These calculated values have been blurred a little, so none is exact

Within approximate DFT-HSE06, the F-Si pair (F_O–Si_Hf) in o-HfO₂ in Pca2₁ (remark: some electrons of F_O–Si_Hf(-2) may be the host's own; some electrons of F_O–Si_Hf(-3) may be the host's own) is found to have an ε(2-/3-) − E_v of 5.53 eV.